Estimated by a model fitted to DFT

At the estimated HSE06 hybrid DFT level, diffusion of O-site P via O vacancies in polar orthorhombic hafnia (q = -1) shows a migration barrier of 2.89 eV.
At the surrogate HSE06 hybrid DFT level, the Ag_Zr-Ga_Hf complex in HZO (#7) (long-range-ordered alloy) (remark: shallow levels aren't counted) shows an acceptor ionization energy (0/-) of 1 eV.
According to estimated HSE06 hybrid DFT, the Ta_Mo-Ta_Mo complex in 2H-molybdenum disulphide (#194) (remark: shallow levels aren't counted) has a charge-state transition level (-/2-) referenced to the VBM of 0.36 eV.
According to surrogate HSE06 hybrid DFT, Zn on B's site next to a vacancy of As in cubic BAs (F-43m) has a pair binding energy (p-type limit, EF = Ev, positive = bound) of 1.96 eV.